At the ML-DFT (r2SCAN) level, MgLa2RaO5 (Immm, orthorhombic) shows an electronic part of the relative permittivity at the r²SCAN level of 4.28.